Compound & Space group & Theory & Reflectance at 450 nm [%] \\
\hline
BiPb2Te4 & Pbca, #61 & ML-r²SCAN+rVV10 & 56.4 \\
PbPr2Zn5 & Cmcm, #63 & ML-r2SCAN meta-GGA & 52.1 \\
GeRh6Ta & P4/mmm, #123 & ML-r2SCAN meta-GGA & 63.8 \\
Fe2NNb & P4/mmm, #123 & ML-r2SCAN meta-GGA & 50.6 \\